Properties predicted by machine learning for possibly hypothetical materials:

Crystal, Symmetry, Functional, Remark, Result
Zn2Cr6CuO12, Pna21, ML-r2SCAN+U, -, predicted band gap 1.04 eV
amorphous In67Ge20Zn13 oxide, -, ML-r²SCAN, a learned potential made the glass, static dielectric constant 14.4